GaAs0.125Sb0.875/Hg0.1875Cd0.8125Se on GaSb(001) by ML-HSE06 + spin-orbit coupling (remark: this method failed a lab check) -> hole barrier from the first layer into the second 1.19 eV
Si0.9375Ge0.0625/In0.3125Ga0.6875P on Si(001) by ML-HSE06 + spin-orbit coupling (remark: this method failed a lab check) -> hole barrier from the first layer into the second 0.02 eV
In0.5Ga0.5As0.9375Sb0.0625/Al0.25Ga0.75As0.5Sb0.5 (substrate: InP(001)) by ML-HSE06 + spin-orbit coupling (remark: this method failed a lab check) -> hole barrier from the first layer into the second -0.18 eV
Al0.75Ga0.25P/Al0.375Ga0.625As on GaAs(001) by ML-HSE06 + spin-orbit coupling (remark: this method failed a lab check) -> hole barrier from the first layer into the second -0.55 eV